Output of a DFT surrogate for materials that may not exist.

- Cu5In7Mg [Imm2]: ML-r²SCAN dielectric loss factor ε″ at 633 nm wavelength 26.7